These calculated values have been blurred a little, so none is exact

When the complex formed by interstitial Li and Mg at the Hf position in m-hafnium(IV) oxide is calculated with approximate HSE06 (remark: at or just beyond a band edge in HSE06), the transition level below conduction band (-1/-2) is 0.19 eV. When Si on C's site next to interstitial O in 4H-SiC [P63mc] is calculated with approximate HSE06 (remark: the host may rearrange around Si_C–O_i(+4); Si_C–O_i(+4) may not be converged), the transition level above valence band (+4/+2) is 0.11 eV. We ran approximate HSE06 on the complex formed by interstitial H and Ge at the Ga position in gallium mononitride (GaN) and found that its transition level above valence band (+2/0) is 2.26 eV. When the complex formed by Zn at the Al position and C at the O position in alpha-aluminum(III) oxide [R-3c, rhombohedral] is calculated with approximate HSE06, the binding energy (positive if they attract) (Fermi level at mid-gap) is -0.01 eV. When the complex formed by Hf at the La position and F at the O position in hexagonal lanthanum sesquioxide is calculated with approximate HSE06, the binding energy (positive if they attract) (Fermi level at the host's own trapped hole's level) is 0 eV. When the complex formed by Y at the Zr position and Nb at the Zr position in monoclinic zirconium(IV) oxide [P2_1/c, monoclinic] is calculated with approximate HSE06, the transition level above valence band (-1/-2) is 4.78 eV. We ran approximate HSE06 on N on O's site next to a vacancy of O in HfZrO4 [Pc] (an ordered alloy) (remark: the host may rearrange around N_O–v_O(+7); N_O–v_O(+7) may not be converged; N_O–v_O(+5) may not be converged; a level of N_O–v_O may be missing) and found that its transition level above valence band (+7/+5) is 0.63 eV.